Estimated by a model fitted to DFT

* I41md TaAs(101) on P4/mmm NbIr(100): ML-estimated r2SCAN+rVV10 separation work 3.91 J/m^2
* α-Pt$_{2}$Si(101)/monoclinic LaNbO$_{4}$(010) junction: ML-estimated r2SCAN+rVV10 (remark: this method failed a lab check: work of separation) separation work 0.62 J/m^2
* orthorhombic Ru$_{5}$Si$_{3}$(100)/cubic Fe(110) junction: ML-estimated r2SCAN+rVV10 separation work 4.44 J/m^2
* monoclinic CoGe(110)/tetragonal AgAlSe$_{2}$(101) junction: ML-estimated r2SCAN+rVV10 (remark: this method failed a lab check: work of separation) separation work 1.24 J/m^2
* α-Li$_{3}$N(10$\bar{1}$0)/cubic LaN(100) junction: ML-estimated r2SCAN+rVV10 separation work 1.34 J/m^2
* P213 CoSi(110) on Cc Ga2Se3(010): ML-estimated r2SCAN+rVV10 (remark: this method failed a lab check: work of separation) separation work 0.95 J/m^2
* orthorhombic YCuS$_{2}$(100)/tetragonal NdOBr(001) junction: ML-estimated r2SCAN+rVV10 separation work 0.35 J/m^2
* I-42d ZnSiAs2(110) on R-3c LaAlO3(10-14): ML-estimated r2SCAN+rVV10 separation work 1.78 J/m^2